Surrogate-model predictions

- PdCu3(110) (Pm-3m)/MnIr(110) (P4/mmm) interface: estimated r²SCAN+rVV10 ideal work of separation (W_sep) 3.7 J m⁻²